Estimates, from a fitted model

ML-estimated formation energy [eV/atom]
LaZr2 is -0.05
F4GaNa is -3.01
Cs3IMoPt4 is -0.47
Hg4Lu is -0.32
Br2MgO6 is -0.62
Na0.35K0.15CoO2 (Pmmn) is -1.41
Li2MoNd4O10 is -3.12
Cr4Na2O13 is -1.72
B3Sr5 is -0.20
Ce3Si is -0.49
BrN is 0.23
CrCd2CuH10O11 is -1.16
Br4CsTl is -1.11
CoNi2Si is -0.40
C2F11I3 is -1.32
LiIO2F2 is -1.52